These calculated values have been blurred a little, so none is exact.

Within approximate HSE06+SOC, the hole barrier from the first layer into the second for Al0.8125Ga0.1875P/GaP on GaP(110) comes to -0.67 eV.
System: Al0.9375Ga0.0625As0.4375Sb0.5625/In0.5625Al0.4375As on InP(001); functional: approximate HSE06+SOC; hole barrier from the first layer into the second: 0.38 eV.
Applied to β-Al1.5Ga0.5O3/β-Al0.75Ga1.25O3 on β-Al0.25Ga1.75O3(010) (remark: this method failed a lab check: barrier for holes), approximate dielectric-dependent hybrid+SOC gives the hole barrier from the first layer into the second as -0.31 eV.
Turning to the AlxGa1−xN (x = 0.375)/AlxGa1−xN (x = 0.25) interface, pseudomorphic on Al0.875Ga0.125N(0001) (remark: this method failed a lab check: barrier for holes), the approximate HSE06+SOC hole barrier from the first layer into the second amounts to about -0.2 eV.
For the hole barrier from the first layer into the second of the Si1−xGex (x = 0.9375)/Si1−xGex (x = 0.78125) interface, pseudomorphic on Ge(001), approximate HSE06+SOC yields 0.08 eV.
